Estimated by a model fitted to DFT

InP (indium(III) phosphide), Cd_In-Fe_i associate | ML-estimated HSE | pair binding energy (isolated defects minus complex) for (Cd_In-Fe_i)⁺ from Cd_In⁻ + Fe_i²⁺ 0.89 eV
monoclinic zirconium oxide, B_Zr-I_O associate | surrogate HSE | pair binding energy (isolated defects minus complex) for Fermi level at the conduction band minimum 2.12 eV